# Properties predicted by machine learning for possibly hypothetical materials (not first-principles results)

1. ScPtSb(110)/B6P(10-11) heterojunction, lattice match 3: ML-r2SCAN+rVV10 with HSE06 band edges VBO (ScPtSb relative to B6P) 1.88 eV